Crystal  Symmetry  Case  Functional  Remark  Result
La6Fr5Br  C2/m, No. 12  -  ML-PBEsol  -  estimated bandgap 0.00 eV
(100)-oriented ScNbW4 surface  F-43m, No. 216  -  ML-r²SCAN  -  surface energy per unit area 3.22 J/m²
In2BV3O12  P63/m, No. 176  -  ML-r²SCANh  without LO-TO splitting  highest-frequency Γ mode without LO–TO splitting 1245 1/cm
interface between RhGa and AlP(110)  -  -  ML-r²SCAN  -  interfacial energy 0.93 J/m²
Tm2Au2In  P4/mbm, No. 127  -  ML-r²SCAN  4f levels left out  estimated bandgap 0.00 eV
(0001)-oriented YbBa2B6 surface  P6/mmm, No. 191  -  ML-PBEsol  -  work function Φ 2.39 eV
Zr13Zn12Re2Rh5  Cc, No. 9  -  ML-r²SCAN  -  estimated bandgap 0.00 eV
BiFe(CO3)2  P63, No. 173  -  ML-HSE06  -  ε_∞ 3.91
barium zinc diphosphate  P-1, No. 2  -  ML-HSE06, on the structure from r²SCAN+U  -  ε_∞ 2.76
(11-22)-oriented Hf2Zr3Si3C surface  P63/mcm, No. 193  -  ML-RPBE  -  O adsorption energy (RPBE) -2.72 eV
Rb2Pb2NpSe6  C2/m, No. 12  -  ML-r²SCAN+rVV10  -  CBM effective mass 10.5 mₑ
RbScS2  P63/mmc, No. 194  -  ML-HSE06  -  estimated bandgap 2.86 eV
phosphorus in copper at 650 K  -  -  ML-r²SCAN  -  free energy of solute segregation to grain boundaries -0.85 eV
LaPt12Si21Zn2  R-3, No. 148  -  ML-r²SCAN  -  estimated bandgap 0.00 eV
CdIn2SnAs4  I-42m, No. 121  migration of the arsenic interstitial, path: the easiest  ML-r²SCAN+rVV10 on a learned potential's paths  -  migration barrier 0.50 eV
(100)-oriented CsBi4Cu3W8O32 surface  P-1, No. 2  -  ML-r²SCAN  -  surface energy per unit area 0.38 J/m²
tetragonal VNi3(001)/tetragonal SmSF(001)  -  -  ML-r²SCAN+rVV10 with HSE06 band edges  this method failed a lab check; 4f levels left out  n-type Schottky barrier height -0.21 eV
KTa0.5Sb0.5O3/Ca0.5Pb0.5SnO3 on PbZr0.25Hf0.75O3(001)  -  -  an ML model of a dielectric-dependent hybrid with spin–orbit coupling  this method failed a lab check  valence band offset E_v(first layer) − E_v(second layer) -0.76 eV
cobalt(IV) oxide  Pa-3, No. 205  -  ML-GW (G0W0@r²SCAN)  -  estimated bandgap 0.84 eV
CuNiGaO3  Cm  N on O's site  ML-HSE06  further charges may be stable  (0/-) thermodynamic transition level above the valence band edge 0.57 eV
Rb3BaTiBr9  P63, No. 173  -  ML-DD-r²SCANH with spin-orbit coupling  -  estimated bandgap 4.11 eV
Ag2CoGaO4  C2, No. 5  -  ML-r²SCAN+U and HSE06  -  total (electronic + ionic) dielectric constant 10.1
NbCrN on 3C-SiC(110)  -  -  ML-r²SCAN  -  interfacial energy 1.12 J/m²
SrBe2Bi2  P-3m1, No. 164  substitutional lead impurity at the bismuth site (Pb_Bi)  ML-HSE06  further charges may be stable  (0/-) thermodynamic transition level above the valence band edge 0.00 eV